Machine-learning estimates, not calculations

According to ML-estimated r2SCAN, I(i) diffusion in cuprite Cu2O (Pn-3m) (charge state +3) has a migration barrier of 0.68 eV.
At the estimated HSE06 level, N(i) diffusion in 3C-CSi (F-43m) (charge state -1) shows a migration barrier of 2.21 eV.
According to surrogate r2SCAN, Ag(i) diffusion in polar orthorhombic HfO2 (Pca21) (charge state -1) has a migration barrier of 1.19 eV.
At the ML-estimated HSE06 level, Sn(i) diffusion in zinc blende SZn (F-43m) (charge state 0) shows a migration barrier of 0.73 eV.